Calculated results with some random noise added

{"compound": "theta-aluminium oxide", "space_group": "#12", "system": "(V_O + F_O) complex", "method": "approximate HSE", "E_bind (energy released on pairing) for (F_O-V_O)⁰ formed from F_O⁰ + V_O⁰ [eV]": 0.74}